{"formula": "Cd2MgTe3", "sg": "Cc", "case": "Li dopant on a Mg site", "xc": "ML-r²SCAN+rVV10 with HSE06 band edges", "remark": "further charges may be stable", "transition level above valence band (0/-1) [eV]": 0.2}